Learned estimates of DFT results (not calculations).

[ML-r2SCAN+rVV10] non-crystalline Y0.48Zr0.4La0.12O1.7 (remark: a learned potential made the glass): density = 5.42 g/cm³
[ML-r2SCAN meta-GGA] Zr5ZnSn3 [Pnma, No. 62]: predicted band gap = 0.00 eV
[ML-r2SCAN meta-GGA] MnIn2F6 [Immm, No. 71]: formation energy = -2.60 eV per atom
[ML-HSE06 hybrid DFT] VO(PO4) [Cc, No. 9], v(O) (remark: further charges may be stable): transition level above valence band (+1/0) = 2.75 eV
[ML-r2SCAN+rVV10] RbNaZrSe3 [C2/c, No. 15]: bulk modulus = 25.5 GPa
[ML-HSE06 hybrid DFT] CaBAsO5 [P3121], (10-10) surface, from the bulk band edges: ionization energy = 9.00 eV
[ML-r2SCAN+rVV10] amorphous (ZnO)₀.₇₂₂(In₂O₃)₀.₁₁₁(SiO₂)₀.₀₈₉(SnO₂)₀.₀₇₈ (remark: a learned potential made the glass): formation energy = -1.77 eV/atom
[ML-r2SCAN+rVV10] hafnium oxide (001) (P42/nmc) deposited on NiSi3P4(102) (I-42m) (remark: this method failed a lab check): work of separation = 0.95 J/m²